Estimated by a model fitted to DFT

Compound & Space group & Case & Method & Remark & Result \\
\hline
cubic ZnSe & - & W substituting for Zn next to an extra, interstitial H atom & estimated HSE06 & - & binding energy of the -1 complex 0.62 eV \\
alpha-quartz GeO2 & P3121 & Mo_Ge-P_Ge pair & estimated HSE06 & shallow levels aren't counted & transition level above valence band (+1/-1) 5.07 eV \\